Surrogate-model predictions

crystal, space group, system, theory, remark, result
4H-silicon carbide, No. 186, Na in an interstitial position paired with vanadium in an interstitial position, ML-predicted HSE06, shallow levels aren't counted, transition level above valence band (+2/+1) 1.77 eV
cubic GaAs, -, Ga_As substitutional defect immediately neighbouring interstitial Na, ML-predicted HSE06, shallow levels aren't counted, E(+1/0) − E_VBM 0.17 eV
zinc-blende SiGe, -, "complex of P on the Ge site and a Ta atom occupying a Ge site, an ordered alloy", ML-HSE06, shallow levels aren't counted, energy of the +1/0 transition above the valence band top 0.96 eV
"crystalline InGaZnO4, with Ga and Zn ordered in rows", -, Na substituting for Zn in the first coordination shell of Sn at a site normally held by Ga, surrogate HSE06, -, binding energy (positive if they attract) (Fermi level at mid-gap) 0.41 eV
zircon-type HfSiO4, -, O vacancy beside Nb on the Si site, surrogate HSE06, -, pair binding energy (Nb_Si(0) + v_O(0) → Nb_Si–v_O(0)) 1.46 eV
β-Si3N4, P63/m, lithium on the silicon site next to magnesium on the silicon site, ML-HSE06, shallow levels aren't counted, "0/-1 level, VBM-referenced 1.06 eV"
alpha-quartz SiO2, P3221, Be replacing a Si atom next to I substituting for O, ML-HSE06, -, binding energy of the +1 complex 4.58 eV
baddeleyite (ZrO2), -, Zn on Zr's site next to interstitial C, surrogate HSE06, -, binding energy in the neutral charge state 5.69 eV
wurtzite BeO, P63mc, first-neighbour pair formed by the Cu_Be substitutional defect and the Sc_Be substitutional defect, ML-HSE06, shallow levels aren't counted, position of the +2/+1 level above the VBM 0.5 eV
"Hf0.5Zr0.5O2 in hafnia's polar orthorhombic form, with Hf and Zr in alternate (001) planes", -, single Mn atom replacing Hf in the first coordination shell of a single Sb atom replacing Hf, ML-HSE06, -, charge-neutral pair binding energy 2.55 eV
La2O3, P-3m1, "+3 state of Ta_i, hexagonal", ML-estimated r2SCAN, -, energy barrier for diffusion (excluding formation) 1.76 eV
"In0.5Ga0.5As, with In and Ga in alternate (001) planes (the real alloy is mostly random)", -, W_i in the +1 charge state, ML-predicted r2SCAN, -, migration barrier 0.73 eV